Predictions of a model fitted to DFT for materials that may not exist (not simulated directly):

The (11-23) face of intermetallic Ca3Cu20NiSn6 (P-6m2) was studied in an ML model of the study of adsorption in HSE06 (starting from r2SCAN's structures), where its energy of adsorption of CO from the Heyd–Scuseria–Ernzerhof (HSE06) functional equals -1.58 eV. amorphous Ga0.17Ge0.2Sb0.3Se0.33 was studied in an ML model of a learned potential, where its mass per unit volume equals 5.23 g/cc. Migration of the lithium interstitial in RbLiHPO3 (C2) (ion charge: 2, path: the easiest) was studied in ML-r2SCAN on a learned potential's paths, where its migration barrier Em equals 0.36 eV. CdGaAsS (Pmm2) was studied in ML-r2SCAN+rVV10, where its average linear thermal expansion coefficient at room temperature equals 5.5 ppm/K. Within ML-r2SCAN+rVV10 with HSE06 band edges, a substitutional bromine impurity at the selenium site in AsSe2 (C2) (remark: further charges may be stable) is found to have a donor level (+1/0) above Ev of 1.05 eV. Within ML-DD-RSH-CAM, a substitutional lanthanum impurity at the strontium site in SrBi2Ta2O9 (strontium bismuth tantalum oxide) (Cmc2_1) (remark: further charges may be stable) is found to have a donor level (+1/0) above Ev of 4.61 eV. Within an ML model of a dielectric-dependent hybrid with spin–orbit coupling, LaGaO3/CaHf0.5Ti0.5O3 on Y0.5Bi0.5Sc0.5Lu0.5O3(001) (remark: this method failed a lab check) is found to have a valence-band edge of LaGaO3 above that of CaHf0.5Ti0.5O3 of 0.20 eV. La7ThZn14Si7 (lanthanum thorium zinc silicide) (Cmc2_1) was studied in ML-r²SCAN, where its estimated energy gap equals 0.00 eV. crystalline Nb3VC4 on an a-HfO2 substrate, with 4.5 O/nm² at the interface was studied in ML-r²SCAN (remark: a learned potential made the glass; this method failed a lab check), where its effective gate work function φm,eff equals 3.98 eV. A dilute Sn solute in Pt (Fm-3m) was studied in ML-r²SCAN, where its heat of solution ΔH_sol from the pure element equals -1.45 eV. Hf2WN4 (hafnium tungsten nitride) (C2/m) was studied in ML-r²SCAN, where its estimated energy gap equals 0.00 eV. La2Hf3O9 (lanthanum hafnium oxide) (C2/m) was studied in ML-r²SCAN, where its mean κ_lat at room temperature with no phonon–isotope scattering (r2SCAN phonon BTE) equals 5.0 W/(m K). amorphous Nb0.06Sb0.46Te0.48 was studied in ML-r2SCAN with HSE06's shift (remark: a learned potential made the glass; this method failed a lab check), where its estimated optical band gap (Tauc) equals 0.60 eV. RhIr3ZnB3 (rhodium iridium zinc boride) (Pmmm) was studied in ML-r²SCAN, where its bare plasma frequency ωpl equals 5.15 eV. Within ML-G0W0 with spin-orbit coupling, AgMgGaSe3 (silver magnesium gallium selenide) (Cc) is found to have an estimated energy gap of 2.11 eV. Within ML-r2SCAN+rVV10 with HSE06 band edges, Zn vacancy in Hg3ZnS4 (P-43m) (in the growth that favours it most) (remark: further charges may be stable) is found to have an energy of defect formation with the Fermi level at the gap centre of 1.55 eV. AgMg2InSe4 (I-42m) was studied in ML-r2SCAN+rVV10 (remark: without LO-TO splitting), where its maximum zone-center phonon frequency (no LO-TO splitting) equals 284 cm⁻¹. amorphous Hf0.38Ta0.28Al0.23Zr0.11O2.025 was studied in ML-r2SCAN+rVV10 (remark: a learned potential made the glass), where its energy of formation equals -3.40 eV atom⁻¹. Within ML-r2SCAN+rVV10, BeS(100) with an Ag(111) overlayer, lattice match 2 (remark: this method failed a lab check) is found to have an ideal work of separation of 0.83 J/m². Within ML-r²SCAN, the (0 0 1) face of Si7PdSe12O4 (C2/m) is found to have an ionisation energy of 6.08 eV. NaYMgWN4 (Pc) was studied in ML-r²SCAN (remark: without LO-TO splitting), where its maximum zone-center phonon frequency (no LO-TO splitting) equals 912 cm⁻¹. Within ML-r²SCAN, ordered Sc0.5Al0.5N (P3_121) (remark: without LO-TO splitting) is found to have a maximum zone-center phonon frequency (no LO-TO splitting) of 827 cm⁻¹. NiPS3(001) with a KF(100) overlayer was studied in ML-r2SCAN+rVV10 (remark: this method failed a lab check), where its ideal work of separation equals 0.22 J/m². Within ML-r²SCAN, NaAc2NbO6 (sodium actinium niobium oxide) (Pc) (remark: without LO-TO splitting) is found to have a maximum zone-center phonon frequency (no LO-TO splitting) of 733 cm⁻¹. Within ML-r2SCAN with hybrid band edges, a-Si0.6Ga0.4O1.8 on a Si substrate (remark: a learned potential made the glass; this method failed a lab check) is found to have a conduction-band edge of Si0.6Ga0.4O1.8 above that of Si of 1.29 eV. Li2Ba5W3O15 (lithium barium tungsten oxide) (P6_3mc) was studied in ML-r²SCAN, where its estimated energy gap equals 3.28 eV. Within ML-r2SCAN+rVV10 with HSE06 band edges, the HfO2(010) [Pbca]/HfS2(0001) heterojunction is found to have a valence-band edge of HfO2 above that of HfS2 of -1.54 eV. rhombohedral LaAlO3(11-20) with a Ta2Si(101) overlayer was studied in ML-r2SCAN+rVV10 (remark: this method failed a lab check), where its ideal work of separation equals 1.97 J/m². Within ML-r²SCAN, Ho2NiSi3 (R-3m) is found to have a bare plasma frequency ωpl of 3.47 eV. the Pd(100)/Sr3GeO(100) interface was studied in ML-r2SCAN+rVV10 with HSE06 band edges (remark: this method failed a lab check), where its n-type SBH equals 0.78 eV. Cr(110) on Zr-ended ZrB2(0001) (aluminium diboride structure) was studied in ML-r2SCAN+rVV10 (remark: this method failed a lab check), where its ideal work of separation equals 4.30 J/m². Within ML-r²SCAN, intermetallic Nb5Ni (Cmmm) is found to have an estimated energy gap of 0.00 eV.